Approximate values from a learned model for materials that may not exist (not first-principles results).

Calculations on the (0001) facet of trigonal Al2Li15N2 in No. 156 with ML-DFT-r2SCAN yield an E_surf of 0.45 J/m².
With ML-DFT-r2SCAN, we obtain for the (211) facet of cubic Ba2O6ReTm in No. 225 an E_surf of 1.34 J/m².
With ML-DFT-r2SCAN, we obtain for the (100) facet of orthorhombic Cu2InNi in No. 59 an E_surf of 1.26 J/m².
Calculations on the (221) facet of cubic CeO8Zr3 in No. 221 with ML-DFT-r2SCAN yield an E_surf of 1.08 J/m².